Within ML-r2SCAN+rVV10, NdScO3 (001)/InSb (110) (remark: this method failed a lab check) is found to have a work of separation of 0.71 J/m².
Within ML-r2SCAN, an amorphous SiO2/HfO2 stack with an oxide layer whose cations are 75% promethium and 25% cerium (remark: a learned potential made the glass; this method failed a lab check; the HfO2 is largely crystalline) is found to have a threshold shift of -0.526 V.
CaAlH5 (calcium aluminum pentahydride) [P21/c] was studied in ML-r2SCAN, where its shear modulus equals 32.6 GPa.
Within ML-HSE06, Ta2VO7 [Immm] is found to have a formation energy of -2.81 eV per atom.
Cd3HgS4 [Pmn21] was studied in ML-r2SCAN+rVV10, where its bulk modulus equals 62 GPa.
S75Mg25 glass was studied in ML-r2SCAN with HSE06's shift (remark: a learned potential made the glass; this method failed a lab check), where its predicted Tauc gap equals 2.77 eV.
Mg2Ge (111)/Al (111) was studied in ML-r2SCAN+rVV10 (remark: this method failed a lab check), where its work of separation equals 1.03 J/m².
ScAlGaAgSe5 [Cmc21] was studied in ML-r2SCAN and r2SCAN+rVV10, where its static dielectric constant equals 11.6.